A fitted model's guesses for materials that may not exist.

crystal & symmetry & theory & B/G \\
\hline
BaVSbPbO₇ & Cc, No. 9 & ML-r2SCAN+U & 2.14 \\
Ta₃AgSi & Pc, No. 7 & ML-r²SCAN & 2.11 \\
YC & I4122 & ML-r²SCAN & 1.86 \\
Ni₇Rh₃ & C2/m, No. 12 & ML-r²SCAN & 2.14 \\
C20H44Pt2N4 & P-1 & ML-r2SCAN+rVV10 & 2.15 \\
La₅Zn₃ & I4/mcm, No. 140 & ML-r²SCAN & 2.91 \\
VSi₄Ga & C2/m, No. 12 & ML-r²SCAN & 1.29 \\
La6As3P2S & C2/m & ML-r2SCAN+rVV10 & 1.64 \\
Sr5Zr15Ru8Rh12 & R-3m & ML-r²SCAN & 2.33 \\
GdRh₃B₂ & P6/mmm, No. 191 & ML-r²SCAN & 2.04 \\
O₅H₈N₁₀ & P2₁, No. 4 & ML-r2SCAN+rVV10 & 2.39 \\
Al₆In₆Ga₃Ag₂Ru₉ & Amm2, No. 38 & ML-r²SCAN & 1.95 \\
Hf4Au3Rh & Pmmm & ML-r²SCAN & 4.40 \\
YPd₄ZnAl₂ & R-3m, No. 166 & ML-r²SCAN & 3.40 \\
Mg2Co4Sb8Pd & P2/m & ML-r²SCAN & 1.98 \\
Y₂InCo₂Sn₂Ir & F-43m, No. 216 & ML-r²SCAN & 1.94 \\